Estimates, from a fitted model

Columns: ML-estimated dielectric constant; ML-estimated volume per atom V₀ [Å³]; ML-estimated bulk modulus [GPa]
Ga2CoGeTe6 17 29 34
Ba2ScSb0.9Co0.1O6 19 13.8 160
BaMgO3 13 13.7 90
Sr3NdTa3O12 28 13.8 130
Co3BrO6 8 12.5 77
SiPtO4 (I41/amd) 7.3 10.8 170
NaLaAs2H4CO7 (No. 14) 8.0 12.4 40
Tl3Ti2Br11 17 31 17
Fe2SeO5 14 12.4 90
Ba3Ta2CuO9 27 13.7 140
KCrAgO4 8 16.2 33
TaCoMoO6 28 11.2 190
Mg9Zn4Te13 8 31 42
Ba5Ta2Nb2Se15 30 27 44
Na2MgCdP2S8 9 23 30
SrBr2O6 6.9 16.4 32